Estimated by a model fitted to DFT

CuAu-I ordered InGaAs2 (P-4m2), Ta on Ga's site next to a vacancy of In, an ordered alloy by ML-HSE -> binding energy (positive if they attract) (Ta_Ga(+1) + v_In(-2) → Ta_Ga–v_In(-1)) 1.22 eV
GaN, F-for-N substitution adjacent to interstitial N (F_N–N_i) by surrogate HSE -> binding energy (positive if they attract) (Fermi level at the conduction band's bottom) 2.24 eV
hexagonal BN, B-on-N antisite adjacent to a Fe interstitial defect (B_N–Fe_i) by estimated HSE -> binding energy (positive if they attract) (Fermi level at the valence band's top) 1.92 eV
monoclinic HfO2 (P21/c), interstitial Cu next to interstitial Fe by ML-estimated HSE -> binding energy (positive if they attract) (Cu_i(+1) + Fe_i(0) → Cu_i–Fe_i(+1)) 0.48 eV